According to ML-DFT-r2SCAN, a neutral vacancy on the Hf sublattice (V$_{\mathrm{Hf}}$) in trigonal Mn$_4$TaHf [P-3m1] (Hf-rich) has a formation energy E$_f$ of 3.9 eV.
At the ML-DFT-r2SCAN level, SrHfSi2O7 [C2] shows a shear modulus of 69 GPa.
According to ML-G0W0 with spin-orbit coupling, hexagonal Cd$_2$Sr$_4$P$_2$Se$_3$ [P6$_3$/mmc] has an estimated band gap E$_g$ of 2.1 eV.
According to ML-r2SCAN with HSE06 band edges, S on Se's site in Zn5S3Se2 [I-4m2] (in the growth that favours it most) (remark: further charges may be stable) has a formation energy ΔE$_f$ with the Fermi level at the center of the bandgap of 0.0 eV.
According to ML-r2SCAN+rVV10 with HSE06 band edges, the LiF(100)/SrTiO$_3$(100) heterojunction, fit 2 has a VBO (LiF relative to SrTiO$_3$) of -2.9 eV.
According to ML-DFT-HSE06, monoclinic TiNaKCl$_6$ [P2$_1$] has an estimated band gap E$_g$ of 3.6 eV.
According to ML-DFT-r2SCAN, the ZrAg/GaAs(110) interface has an interfacial energy of -0.6 J m⁻².
At the ML-r2SCAN with HSE06 band edges level, a substitutional Li impurity at the Mg site (Li$_{\mathrm{Mg}}$) in monoclinic MgTi$_2$O$_{10}$P$_2$ [P2$_1$/c] (at the allowed chemical potentials that minimize its formation energy) (remark: further charges may be stable) shows a formation energy ΔE$_f$ with the Fermi level at the center of the bandgap of 0.6 eV.
According to ML-r2SCAN+rVV10, the (010) surface of CoIn4ON4 [Cmc21] has a surface energy σ of 1.4 J m⁻².
According to ML-r2SCAN+rVV10 with HSE06 band edges, the interface between Pb(111) and Al$_2$SiO$_5$(101) has an n-type Schottky barrier of 2.5 eV.
At the ML-DFT-r2SCAN level, a-HfO$_2$ with an In$_3$Ta metal gate (remark: a learned potential made the glass; this method failed a lab check) shows a metal gate effective work function of 4.0 eV.
According to ML-r2SCAN+rVV10, amorphous Ge48Zn36W13In3 oxide (remark: a learned potential made the glass) has a density of 5.1 g/cc.